Neural-network predictions:

ML-HSE06 run on monoclinic YOF (yttrium oxide fluoride) in P2_1/c, (100) face, from the bulk band edges finished: ionization potential = 8.15 eV
ML-HSE06 run on triclinic C18H16CdN14O2(110) surface in P-1, from the bulk band edges finished: ionization potential = 6.90 eV
ML-HSE06 run on Y2As15P15O48 in P212121, (011) surface, from the bulk band edges finished: ionization potential = 6.85 eV
ML-HSE06 run on monoclinic Bi3(O2)(PO4)3(30-1) surface in C2, from the bulk band edges finished: ionization potential = 8.65 eV
ML-HSE06 run on rhombohedral Ca2Eu4Sn3S12 (calcium europium tin sulfide) in R-3, (21-34) face, from the bulk band edges finished: ionization potential = 4.90 eV
ML-HSE06 run on tetragonal MgWO4 (magnesium wolframate) in I4_1/a, (112) face, from the bulk band edges finished: ionization potential = 9.14 eV
ML-HSE06 run on Zn3(P2O7)2 in P21/c, (11-1) surface, from the bulk band edges finished: ionization potential = 9.00 eV
ML-HSE06 run on tetragonal RbCd4P3 (rubidium cadmium phosphide) in P4/mmm, (101) face, from the bulk band edges finished: ionization potential = 3.74 eV
ML-HSE06 run on Rb2GeSe3 in C2/m, (11-1) surface, from the bulk band edges finished: ionization potential = 4.94 eV
ML-r2SCAN+rVV10 run on rhombohedral Si2Se3(11-20) surface in R-3, from the bulk band edges finished: ionization potential = 6.01 eV
ML-HSE06 run on rhombohedral GaLaO3 (gallium lanthanum oxide) in R-3c, (0001) face, from the bulk band edges finished: ionization potential = 6.53 eV
ML-r2SCAN run on CaGeO3 in P-1, (011) surface, from the bulk band edges finished: ionization potential = 7.06 eV